## MgLa<sub>2</sub>Rh<sub>4</sub>As<sub>3</sub> in P-4m2
ML-DFT (r2SCAN) results
perceptual lightness L*: 74.2

## NdGd<sub>2</sub>O<sub>2</sub>N in P-3m1
ML-DFT (r2SCAN) results
perceptual lightness L*: 84.6

## BaLa<sub>2</sub>Pt in P4<sub>1</sub>
ML-DFT (r2SCAN) results
perceptual lightness L*: 80.3

## CuPd<sub>3</sub>Au<sub>2</sub> in Cmc2<sub>1</sub>
ML-DFT (r2SCAN) results
perceptual lightness L*: 81.4

## TmMo<sub>2</sub>Ge in Pnma
ML-DFT (r2SCAN) results
perceptual lightness L*: 78.2

## Ir2Ni9Rh in P4/mmm
ML-DFT (r2SCAN) results
perceptual lightness L*: 86.6

## Ta5Cu4Ge4 in I4/m
ML-DFT (r2SCAN) results
perceptual lightness L*: 75.8

## La<sub>3</sub>I<sub>5</sub> in P-62m
ML-DFT (r2SCAN) results
perceptual lightness L*: 49.1

## Ti<sub>10</sub>Sn<sub>4</sub>Ge<sub>3</sub>C<sub>3</sub> in Amm2
ML-DFT (r2SCAN) results
perceptual lightness L*: 75.7

## IrHgIn<sub>2</sub> in P4<sub>2</sub>/mnm
ML-r²SCAN+rVV10 results
perceptual lightness L*: 73.2

## Y12ScAl3Si8C4 in Immm
ML-DFT (r2SCAN) results
perceptual lightness L*: 73.9

## Ba<sub>3</sub>Ca<sub>2</sub>Ge<sub>2</sub> in Immm
ML-DFT (r2SCAN) results
perceptual lightness L*: 71.7

## Y<sub>2</sub>Sc<sub>3</sub>Cu<sub>4</sub>Si<sub>6</sub> in Immm
ML-DFT (r2SCAN) results
perceptual lightness L*: 75.7

## Er<sub>4</sub>RuIn in F-43m
ML-DFT (r2SCAN) results
perceptual lightness L*: 77.2

## Hf<sub>2</sub>Ta<sub>8</sub>Zn<sub>2</sub>N<sub>3</sub> in P4
ML-DFT (r2SCAN) results
perceptual lightness L*: 77.8

## TbRh2SiC in Cmcm, orthorhombic
ML-DFT (r2SCAN) results
perceptual lightness L*: 75.1